# Estimates from a network trained on simulations for known or invented materials (not first-principles results)

Formula	Symmetry	Case	Theory	Remark	Result
non-crystalline MgSiON (33.3 at.% Mg, 13.6 at.% Si, 38.2 at.% O and 14.9 at.% N)	-	-	an ML model of a learned potential	-	mass density (ρ) 2.9 g/cc
KNbO3/Sr0.5Ca0.5Zr0.75Ti0.25O3, pseudomorphic on KTa0.5Sb0.5O3(001)	-	-	an ML model of a dielectric-dependent hybrid + SOC	this method failed a lab check	valence band lineup (KNbO3 measured from Sr0.5Ca0.5Zr0.75Ti0.25O3) 0.4 eV
InAs/In0.1875Ga0.8125As on GaAs(001)	-	-	ML-HSE06 + SOC	this method failed a lab check	conduction band lineup (In0.1875Ga0.8125As measured from InAs) 0.4 eV
La3Al	P63/mmc	-	ML-DFT-PBEsol	-	B0 39 GPa
Co(0001) on CaZrO3(001) (orthorhombic perovskite structure)	-	-	ML-r2SCAN+rVV10 with HSE06 band edges	-	Ec − EF at the interface 1.8 eV
CdAl4As4Se	R3m, no. 160	In(Cd), at the chemical potential limit most favorable to the defect	ML-r2SCAN with HSE06 band edges	further charges may be stable	midgap formation energy 0.2 eV
Hf2Sn3MoO10	P-1, no. 2	-	ML-DFT-r2SCAN	-	static relative permittivity 34
HfNiGe	Pnma	(101) surface	ML-DFT-r2SCAN	-	work function φ 3.9 eV
RbPd4Cu4	I4/m, no. 87	(101) facet	ML-DFT-r2SCAN	-	work function φ 2.9 eV
TiVSn4	I4/mcm	-	ML-DFT-r2SCAN	-	B0 77 GPa
Sc2YN	Cmcm	-	ML-DFT-HSE06	-	predicted band gap 0.0 eV
Ga5As3Se3	Cm, no. 8	temperature: 300	ML-r2SCAN+rVV10	-	isotropic average of the lattice thermal conductivity tensor at room temperature without isotopic disorder (phonon Boltzmann equation, r2SCAN meta-GGA) 11 W/mK
Ca2ZnSi2	C2/m, no. 12	(11-2) facet	ML-DFT-r2SCAN	-	work function φ 3.6 eV
a-Ni-Ta-Mg (39 at.% Ta and 14 at.% Mg, balance Ni)	-	-	ML-DFT-r2SCAN	a learned potential made the glass; the modulus is about 15% above a fully relaxed glass's	Young's modulus E 118 GPa
Li3InTi2Nb2O12	R3, no. 146	-	ML-DFT-r2SCAN	-	formation energy from the elements -2.8 eV/atom
Hf6In5Ni3Ge3B6	Cmmm	(010) surface	ML-DFT-r2SCAN	-	work function φ 4.0 eV
Ba7Be7CoSb7H8	P1, no. 1	-	ML-DFT-HSE06	-	predicted band gap 1.1 eV
interface between Pb(111) and delafossite-structured CuAlO2(01−12)	-	-	ML-r2SCAN+rVV10	this method failed a lab check	work of separation 0.6 J m-2
InGaSnO5	P2/m	-	ML-DFT-r2SCAN	-	high-frequency dielectric constant 3.8
CuPd(110) on Zr-ended Zr2SnC(0001) (211 MAX structure)	-	-	ML-r2SCAN+rVV10	this method failed a lab check	work of separation 4.6 J m-2
Zr	P6/mmm	dilute Si solute	ML-DFT-r2SCAN	-	ΔH_sol (elemental solute reference) -1.0 eV
non-crystalline S-Ge-In (26 at.% Ge and 14 at.% In, balance S)	-	-	ML-r2SCAN+rVV10	a learned potential made the glass	Young's modulus E 30 GPa
interface between Li(110) and orthorhombic perovskite-structured CaTiO3(100)	-	-	ML-r2SCAN+rVV10	this method failed a lab check	work of separation 1.5 J m-2
Co(0001) contact to 1L arsenene	-	-	ML-r2SCAN+rVV10	-	unrelaxed work of adhesion 1.5 J m-2